# Values estimated by a neural network

According to ML-DFT-HSE06, the (111) face of HfO₂ (Fm-3m) (from the bulk band edges) has an ionization potential of 7.80 eV.

According to ML-DFT-r2SCAN, Mn3Co2Ge5 (Pmmm) has an E_f of -0.08 eV per atom.

According to ML-r2SCAN+rVV10 with HSE06 band edges, P-62m Pd₂Si(10-10)/Pnma YFeO₃(110) (remark: this method failed a lab check) has a φ_Bn of 1.04 eV.

According to ML-DFT-r2SCAN, boron in palladium at 800 K has a ΔG_seg (bulk → GB) of -0.30 eV.

According to ML-DFT-r2SCAN, the (103) surface of KNaW2O6 (P4/mmm) has a vacuum work function of 3.48 eV.

According to ML-DFT-r2SCAN, Ca₃Be₄CO₂As₂ (R-3m) has an E_f of -1.49 eV per atom.

According to ML-HSE06 + SOC, InP0.5625Sb0.4375/GaAs0.125Sb0.875 on GaSb(001) (remark: this method failed a lab check) has a VBO (InP₀.₅₆₂₅Sb₀.₄₃₇₅ − GaAs₀.₁₂₅Sb₀.₈₇₅) of -0.32 eV.

At the ML-r2SCAN+rVV10 with HSE06 band edges level, Ba vacancy in K3Ba2PaSe6 (C2/m) (in the growth that favours it most) (remark: further charges may be stable) shows a defect formation enthalpy with the Fermi energy at midgap of 1.20 eV.